Output of a DFT surrogate for materials that may not exist (not calculations).

Calculations on AgPtZn (Cmmm) with ML-r2SCAN yield a fraction of incident sunlight absorbed by an opaque specimen of 32 %.